According to ML-r2SCAN+rVV10 with HSE06 band edges, Cmce Bi2TeO6(010) on P-3m1 MgI2(0001) has a valence offset (film less substrate) of -0.85 eV. According to ML-r2SCAN+rVV10 with HSE06 band edges, LaOF(001) (P4/nmm) with a Ti2AlN(0001) (P6_3/mmc) overlayer (remark: this method failed a lab check) has an electron barrier of 2.17 eV. According to ML-r²SCAN, Ba3AlN3 (P-1) (remark: without LO-TO splitting) has a highest zone-center phonon of 640 cm⁻¹. According to ML-r²SCAN, a dilute Pd dopant in Cu has a heat of solution from its element of -0.33 eV. At the ML-r²SCAN level, Mg6ZnSb (#38) shows an estimated band gap of 0.00 eV. According to ML-HSE06, Li2HfF6 (P321) has an electronic permittivity of 2.18. According to ML-r2SCAN+U, a neutral vacant As site (Va_{As}) in Zn3As2O7 (#36) (As-rich) has a formation energy of 5.00 eV. At the ML-r²SCAN level, Zr5Sb2As3Ru5 (#7) shows a shear modulus of 79 GPa. According to ML-GGA-PBEsol, a RuBi2O3(103) slab (#123) has a surface energy of 0.60 J/m². At the ML-HSE06+SOC level, In0.6875Ga0.3125As/Ge on InP(001) (remark: this method failed a lab check) shows an electron barrier from the first layer into the second of 0.22 eV. At the ML-r²SCAN level, Ag4GaAl3 (C2/m) shows a shear modulus of 29.1 GPa.